A fitted model's guesses for known or invented materials (not calculations).

With ML-r2SCAN, we obtain for tetragonal BaRhIrSn (I-4m2, no. 119) a N(EF) of 0.406 per eV per atom.